Estimates, from a fitted model

# ML-estimated energy gap [electronvolts]
Sm0.21Nd0.79MnO4: 1.93
Ba2HgTe3 (Pnma, No. 62): 1.46
Mg0.7Ni0.3O (Fm-3m, No. 225): 4.40
MnTeBr: 1.73
Al4Cs4Si19: 1.23
Na0.92Nb0.08B15: 0.26
LiCrCdCl6: 2.93
RbNbS2O7: 3.77
KNaPr2S4: 3.32
Al0.4Mn1.6SiO5: 2.67
Bi1.33Sb0.67Te3: 0.15
P2H10C12S9: 2.48
CsCuVS3: 0.93
CsPbI2.4Br0.6: 1.97
Y0.796Sc0.199Tm0.005C0.2P0.8O4: 6.67
Cu2TeSb3S6: 1.16